# Properties predicted by machine learning for materials that may not exist (not calculations)

Crystal	Space group	Method	Solar absorptance of an opaque sample [%]
BaCa₃Al₈	P3m1	ML-DFT-r2SCAN	33
La₃Mg₂Zn₃In	Amm2	ML-DFT-r2SCAN	37
YHf₂Cu₄Si₄	Immm	ML-DFT-r2SCAN	49
Ca₂Rh₃AlSb₄	P4̄m2	ML-DFT-r2SCAN	47
Ta5Bi4Ir	P4/mmm	ML-DFT-r2SCAN	42
MgPt6Si4	P-6m2	ML-DFT-r2SCAN	47
V₃Cu₂Ge₄	C2/m	ML-DFT-r2SCAN	47
InCs5Ga2	Pbam	ML-DFT-r2SCAN	59
Ra₃Ta₄Ir₃N₂O₁₅	P1	ML-DFT-r2SCAN	80
YMgAlZn₁₉Ru	P1̄	ML-DFT-r2SCAN	31
Mg₄Zn₂SnBiAu₈	P4/nmm	ML-DFT-r2SCAN	21
Ca₃Zn₉Sn₂	Immm	ML-DFT-r2SCAN	29
LaY₂Mg₆Al₃	Imm2	ML-DFT-r2SCAN	37
Hf₁₂Zn₅Fe₅Cu₂	Cm	ML-DFT-r2SCAN	44
Mg₂Sc₂ZnIn₅Ga₄	Fm3̄m	ML-DFT-r2SCAN	26
Y2GeSe	R-3m	ML-DFT-r2SCAN	62
Zr₄GeCu	Cm	ML-DFT-r2SCAN	41
ZnMg₅Li₆	Immm	ML-DFT-r2SCAN	20
Fe5Rh2Pd	Cmc21	ML-DFT-r2SCAN	38
MnRuIr₄	Pmmm	ML-DFT-r2SCAN	26
Sn₂AuPd₃Fe₄	P4̄m2	ML-DFT-r2SCAN	36
EuFe3Co	Pm-3m	ML-DFT-r2SCAN	43
MnIrMo₂	F4̄3m	ML-DFT-r2SCAN	36